- ML PtSe₂/Td-MoTe₂: ML-r2SCAN+rVV10 work of adhesion W_adh for rigid separation 0.28 J/m²
- ML Sb₂Te₃/Bi(011̄2): ML-r2SCAN+rVV10 work of adhesion W_adh for rigid separation 0.36 J/m²
- ML PdS₂/W(110): ML-r2SCAN+rVV10 work of adhesion W_adh for rigid separation 4.94 J/m²
- ML MoSi₂N₄/NiTe₂: ML-r2SCAN+rVV10 work of adhesion W_adh for rigid separation 0.29 J/m²